Surrogate-model predictions

- SnO2(101) with a Pt3Sn(111) overlayer: ML-predicted r²SCAN+rVV10 (remark: this method failed a lab check: a work of adhesion's change between two substrates) interface separation energy 2 J m⁻²
- Pnma Pt2Ge3(001) on a Pnma IrSi(011) substrate: ML-predicted r²SCAN+rVV10 work of separation per unit area 2.9 J m⁻²